{"compound": "rhombohedral Bi₆TeO₁₂", "space_group": "R3̄, No. 148", "system": "calcium replacing bismuth (CaBi), in the growth that favours it most", "method": "ML-r²SCAN+rVV10 with HSE06 band edges", "remark": "further charges may be stable", "defect formation energy at mid-gap [eV]": 0.4}
{"compound": "ScSi4B4Mo11", "space_group": "R3", "method": "ML-DFT-r2SCAN", "predicted energy band gap [eV]": 0.0}
{"compound": "tetragonal XeBr₂", "space_group": "I4/mmm, No. 139", "method": "ML-r²SCAN and r²SCAN+rVV10", "electronic dielectric constant": 4.8}
{"compound": "monoclinic ordered Mg₀.₅Hg₀.₅Te", "space_group": "Cm, No. 8", "system": "calcium replacing magnesium (CaMg), in the growth that favours it most", "method": "ML-r²SCAN+rVV10 with HSE06 band edges", "remark": "further charges may be stable", "defect formation energy at mid-gap [eV]": 0.7}
{"compound": "Al", "space_group": "Fm-3m", "system": "dilute Co solute", "method": "ML-DFT-r2SCAN", "solution enthalpy referenced to the pure solute element [eV]": -0.7}
{"compound": "cubic PbSe (100) grown on tetragonal Li₂CN₂ (213)", "method": "ML-r²SCAN+rVV10 with HSE06 band edges", "valence band offset E_v(PbSe) − E_v(Li₂CN₂) [eV]": 1.5}
{"compound": "monoclinic Hg₅In₆O₁₄", "space_group": "P2₁/c, No. 14", "system": "silver replacing indium (AgIn)", "method": "an ML model of the study of a defect (r²SCAN, against HSE06's band edges)", "remark": "further charges may be stable", "defect formation energy (DFE) with E_F at the center of the band gap, under defect-favoring growth conditions [eV]": 2.2}
{"compound": "W (110)/TiSi₂ (001) (C49 structure) interface", "method": "ML-r²SCAN+rVV10", "remark": "this method failed a lab check", "work of separation (WoS) [J m-2]": 4.6}
{"compound": "K3LuTi2O7", "space_group": "P63/mmc", "method": "ML-DFT-r2SCAN", "hole mass [mₑ]": 1.9}
{"compound": "β-AlIn₀.₂₅Ga₀.₇₅O₃/β-Al₁.₂₅In₀.₂₅Ga₀.₅O₃ interface grown on β-Al₀.₂₅Ga₁.₇₅O₃(001)", "method": "an ML model of a dielectric-dependent hybrid+SOC", "remark": "this method failed a lab check", "valence band offset E_v(β-AlIn₀.₂₅Ga₀.₇₅O₃) − E_v(β-Al₁.₂₅In₀.₂₅Ga₀.₅O₃) [eV]": 0.1}
{"compound": "monoclinic Ca₄Co₅Ga₂", "space_group": "P2/m, No. 10", "method": "ML-DFT-r2SCAN", "free-carrier plasma frequency [eV]": 2.6}
{"compound": "monoclinic H₉C₁₂N", "space_group": "P2₁, No. 4", "method": "ML-r²SCAN+rVV10", "conduction-band effective mass [mₑ]": 4}
{"compound": "Na (110)/Al₂O₃ (011̄2) (corundum structure) interface", "method": "ML-r²SCAN+rVV10", "remark": "this method failed a lab check", "work of separation (WoS) [J m-2]": 0.8}
{"compound": "trigonal LaCe₃In₂Se₂", "space_group": "P3̄m1, No. 164", "method": "ML-DFT-r2SCAN", "G-modulus [GPa]": 28}
{"compound": "melt-quenched amorphous Al–B–Si–O (21.4 at.% Al, 12.5 at.% B, 5.1 at.% Si and 61 at.% O)", "method": "ML-r²SCAN with HSE06's shift", "remark": "a learned potential made the glass; this method failed a lab check", "predicted E_Tauc [eV]": 6.5}
{"compound": "InAlP (25% In)/InAsP (31.25% P) interface grown on InP(001)", "method": "ML-HSE06+SOC", "remark": "this method failed a lab check", "valence band offset E_v(In₀.₂₅Al₀.₇₅P) − E_v(InAs₀.₆₈₇₅P₀.₃₁₂₅) [eV]": -0.5}
{"compound": "hexagonal Gd₁₅ScNi₆Bi₉Ir₂", "space_group": "P6̄2m, No. 189", "method": "ML-DFT-r2SCAN", "G-modulus [GPa]": 37}
{"compound": "monoclinic TlBaVS₄", "space_group": "P2₁/m, No. 11", "system": "yttrium replacing thallium (Y_Tl)", "method": "ML-r²SCAN with HSE06 band edges", "remark": "further charges may be stable", "(0/+1) CTL above the VBM [eV]": 2.0}
{"compound": "monoclinic RbTaO₂(SeO₄)·H₂O(001)", "space_group": "P2₁/c, No. 14", "method": "ML-DFT-r2SCAN", "surface formation energy [J m-2]": 0.3}
{"compound": "cubic LaMg (100)/cubic TaN (100), coincidence cell 2", "method": "ML-r²SCAN+rVV10", "remark": "this method failed a lab check", "work of interfacial separation [J m-2]": 1.9}
{"compound": "Mn5B12", "space_group": "C2/m", "method": "ML-DFT-r2SCAN", "G-modulus [GPa]": 232}
{"compound": "tetragonal BaSr₂PbF₈", "space_group": "I4/mmm, No. 139", "method": "ML-DFT-r2SCAN", "predicted energy band gap [eV]": 5.8}
{"compound": "Gd2Zr2O7", "space_group": "Fd-3m", "system": "neutral O vacancy, O-rich", "method": "ML-DFT-r2SCAN", "E_form [eV]": 5.9}
{"compound": "melt-quenched amorphous Lu–Na–Ti–O (30.2 at.% Lu, 12 at.% Na, 2.2 at.% Ti and 55.7 at.% O)", "method": "ML-DFT-r2SCAN", "remark": "a learned potential made the glass", "dielectric constant κ (static)": 14}
{"compound": "SiSn (12.5% Sn)/GaAs interface grown on AlP(001)", "method": "ML-HSE06+SOC", "remark": "this method failed a lab check", "conduction band offset E_c(GaAs) − E_c(Si₀.₈₇₅Sn₀.₁₂₅) [eV]": 0.5}
{"compound": "Lu₃Si₅/AlN (101̄0) metal-semiconductor junction", "method": "ML-DFT-r2SCAN", "areal energy density of the interface [J m-2]": 1.3}
{"compound": "orthorhombic DyNiGa", "space_group": "Pnma, No. 62", "method": "ML-DFT-r2SCAN", "free-carrier plasma frequency [eV]": 3.5}
{"compound": "ZnCdSe (43.75% Zn)/AlAsSb (31.25% Sb) interface grown on InP(001)", "method": "ML-HSE06+SOC", "remark": "this method failed a lab check", "valence band offset E_v(Zn₀.₄₃₇₅Cd₀.₅₆₂₅Se) − E_v(AlAs₀.₆₈₇₅Sb₀.₃₁₂₅) [eV]": -0.9}
{"compound": "monoclinic Mo₈H₆NaNO₂", "space_group": "P2₁/c, No. 14", "method": "ML-DFT-HSE06", "predicted energy band gap [eV]": 0.0}
{"compound": "Y2Th2Zn6B4S7O12", "space_group": "P-4m2", "system": "(113) surface, from the bulk band edges", "method": "ML-DFT-HSE06", "IP [eV]": 6.1}
{"compound": "melt-quenched amorphous Ba–Al–Si–O–N (23 at.% Ba, 22.5 at.% Al, 3.4 at.% Si, 26.1 at.% O and 25 at.% N)", "method": "ML-r²SCAN with HSE06's shift", "remark": "a learned potential made the glass; this method failed a lab check", "predicted E_Tauc [eV]": 3.0}
{"compound": "melt-quenched amorphous GaSbSe (atomic ratio Ga:Sb:Se = 68:23:9)", "method": "an ML model of a learned potential", "density ρ [g cm⁻³]": 5.1}